# Neural-network predictions for possibly hypothetical materials (not first-principles results)

We ran ML-r²SCAN on V2Cr2C3 (Cmcm) and found that its atomisation energy per atom is 5.86 eV per atom.
When Sc6CuAg3Sn6 (I4/mmm) is calculated with ML-r²SCAN, the atomisation energy per atom is 4.01 eV per atom.
When Y3Ti2Ge3 (Cmcm) is calculated with ML-r²SCAN, the atomisation energy per atom is 5.01 eV per atom.
We ran ML-r2SCAN+rVV10 on Mo2O3S (P-6m2) and found that its atomisation energy per atom is 5.73 eV per atom.
We ran ML-r²SCAN on GeIrO4 (Pbca) and found that its atomisation energy per atom is 4.98 eV per atom.
When Hf11Nb5N16 (Cm) is calculated with ML-r²SCAN, the atomisation energy per atom is 7.31 eV per atom.
When LaCd2BS4 (I-42m) is calculated with ML-r²SCAN, the atomisation energy per atom is 4.04 eV per atom.
We ran ML-r²SCAN on CaPdGa2Ge (I4mm) and found that its atomisation energy per atom is 3.79 eV per atom.
We ran ML-r²SCAN on Na4LiCl5 (C2/m) and found that its atomisation energy per atom is 3.30 eV per atom.
When MoFeIrAg (R-3m) is calculated with ML-r²SCAN, the atomisation energy per atom is 4.99 eV per atom.
We ran ML-r²SCAN on IrGa2Al2 (C2/m) and found that its atomisation energy per atom is 4.44 eV per atom.
When Sc4ZnSi2AsPt8 (Amm2) is calculated with ML-r²SCAN, the atomisation energy per atom is 5.84 eV per atom.